Neither calculated nor measured, every value below is a machine-learned model's estimate of what the named method would find. Some random noise has been added.

Method: estimated r2SCAN; property: minimum segregation energy (interface minus semiconductor interior, at the most favourable site); structure: substitutional Zn on the Si site at the buried interface of amorphous Ta0.6Si0.4O2.3-covered Si(001) (remark: an idealized interface; a learned potential made the glass); value: about 0.08 eV.
The segregation energy (minimum dopant energy over interface sites minus its energy within the semiconductor) obtained with estimated r2SCAN for Bi on a host lattice site at the Ag/Si(110) interface (remark: an idealized interface) is -1.27 eV.
For the interface segregation energy (lowest-energy interface site minus semiconductor bulk site) for Cl at an interstitial site located at the Ge(001)/CoSi boundary (remark: an idealized interface), the estimated r2SCAN value is -2.6 eV.
The entry for Sc at an interstitial site at the interface of Ta (bcc) on Si(110) (remark: an idealized interface) records the estimated r2SCAN interfacial dopant segregation energy as about -2.6 eV.
In the case of an extra Ta atom between lattice sites in the interfacial region of Er/Si(111) (remark: an idealized interface), the dopant segregation energy (positive if the dopant prefers the semiconductor interior to every interface site) from estimated r2SCAN is about -1.37 eV.
Estimated segregation energy per dopant atom for an interstitial Mo atom at the boundary between Si(001) and a film of ScCu (remark: an idealized interface) (estimated r2SCAN): -2.90 eV.
Evaluating the dopant segregation energy (positive if the dopant prefers the semiconductor interior to every interface site) for an interface between MoAl5 and Si(111) containing the Ti_i defect (remark: an idealized interface) with estimated r2SCAN gives about -1.50 eV.
For a system consisting of C substituting for Si in the interfacial region of HfW2/Si(110) (remark: an idealized interface), the estimated r2SCAN solute segregation energy (energy with the dopant at its preferred interface site less that with it in the semiconductor) is -1.6 eV.
Within the estimated r2SCAN approximation, the dopant segregation energy (positive if the dopant prefers the semiconductor interior to every interface site) for Ag on Si(110) with Ga occupying one Si site at the interface (remark: an idealized interface) takes the value about -0.8 eV.
With estimated r2SCAN, the best-site segregation energy for the W interstitial in the interfacial region of Pd2Ga (relaxed from COD 8102983)/Si(110) (remark: an idealized interface) is -2.5 eV.
For an interface between YSb and Ge(001) containing Sb on a host lattice site (remark: an idealized interface), estimated r2SCAN gives the solute segregation energy (energy with the dopant at its preferred interface site less that with it in the semiconductor) as -1.1 eV.
We consider Cu at an interstitial site at the plane of contact between Cd and Si(110) (remark: an idealized interface), for which the estimated r2SCAN segregation energy (energy change on moving the dopant from inside the semiconductor to its most stable interface site) is about -0.76 eV.
